These calculated values have been blurred a little, so none is exact.

Estimated (2-/3-) triple acceptor level above the valence band for C on Al's site next to La on Al's site in alpha-Al2O3 (R-3c) (remark: C_Al–La_Al(-3) has rearranged away from the named sites) (approximate r²SCAN): about 5.69 eV.
Estimated formation energy of a vacancy for the Nb–vacancy pair moving on the Ta sublattice in bcc elemental tantalum (Im$\bar{3}$m) (approximate r²SCAN): 3.39 eV.
The partitioning energy (bulk Si$_{0.5}$Ge$_{0.5}$ minus bulk Si) for B in place of Ge or Si at the interface of Si0.5Ge0.5 on Si(110) (1.19×10¹⁴ per cm²) (remark: the alloy is an ordered stand-in), according to approximate r²SCAN, is -0.32 eV.
Going by approximate HSE06, the 3D migration barrier for Au$_{i}$ diffusion in corundum aluminum(III) oxide (R$\bar{3}$c, 1+ charge state) should be about 1.0 eV.
Estimated VBO (film − the substrate) for InGaAs$_2$(001) [zincblende (100)] deposited on CaMg$_2$As$_2$(10$\bar{1}$1) (approximate r2SCAN+rVV10 with HSE06 band edges): about 0.38 eV.
As for Cr$_{i}$ diffusion in diamond-cubic elemental silicon (Fd$\bar{3}$m, 1+ charge state, unpaired electrons: 5), the 3D migration barrier with approximate HSE06 comes out at about 1.02 eV.
As for the AuIn$_2$(111)/single-layer WS$_2$ contact (remark: this method failed a lab check: a barrier's change between two contacts, against spectra), the n-type SBH with approximate r2SCAN+rVV10 with HSE06 band edges comes out at about 0.46 eV.
The E$_b$ ((Vac$_{Hf}$–H$_{i}$)$^{•}$ formed from Vac$_{Hf}^{×}$ + H$_{i}^{•}$, energy cost of separating the pair) for a vacancy of Hf next to interstitial H in HfO2 (Pca21) (remark: the host may rearrange around v_Hf–H_i(+1); v_Hf(0) can rearrange into a lower defect; the host may rearrange around v_Hf(0); v_Hf can rearrange into a lower defect), according to approximate HSE06, is about 1.24 eV.
For the PdBi$_2$/single-layer PtSe$_2$ contact, the rigid work of separation expected from approximate r2SCAN+rVV10 is 0.32 J/m².
The short answer is that the approximate r²SCAN (0 0 1) in-plane migration barrier for the Be–vacancy pair moving on the La sublattice in hexagonal lanthanum sesquioxide (P$\bar{3}$m1, 4- charge state) (remark: The guest and the vacancy have formal charges of one sign, so they may repel, and be kept together only by the definition) is about 0.9 eV.
This section concerns BaMgF$_4$(010) deposited on CaPtO$_3$(110), whose CBO (film − the substrate) in approximate r2SCAN+rVV10 with HSE06 band edges is about 1.6 eV.
Turning to the Σ9(221) copper grain boundary containing an interstitial carbon impurity at position 3, the approximate r²SCAN mean segregation energy ΔE$_{seg}$ per point defect amounts to about -0.4 eV.
What does approximate r2SCAN+rVV10 with HSE06 band edges give for the VBO (film − the substrate) of R3m MoS2(0001) on Cmc21 Mg2PN3(100)? -0.68 eV.
In the case of Ta migration by the vacancy mechanism in W (Im-3m, bcc, on W's site, paired with a vacancy of W), the impurity-vacancy binding energy (positive for attraction) from approximate r²SCAN is about 0.0 eV.
According to approximate HSE06 with spin–orbit coupling, the VBO (first layer − the second layer) for the In$_{0.5625}$Al$_{0.4375}$As$_{0.6875}$Sb$_{0.3125}$/In$_{0.25}$Al$_{0.125}$Ga$_{0.625}$As$_{0.1875}$Sb$_{0.8125}$ heterojunction on InAs(110) equals -0.4 eV.
With exchange and correlation described by approximate HSE06, the E$_b$ (neutral pair from neutral constituents, energy cost of separating the pair) for Ti at the In position paired with Sn at the In position (TiIn–SnIn) in bixbyite diindium trioxide is -0.80 eV.
